Within ML-DFT-r2SCAN, the (0001) surface of PdTi4Ag2 (R-3m) is found to have a work function of 3.78 eV.
Within ML-r2SCAN+rVV10, monoclinic CsHg2Br5 (P21/m, No. 11) (remark: without LO-TO splitting) is found to have a highest zone-center phonon of 240 cm-1.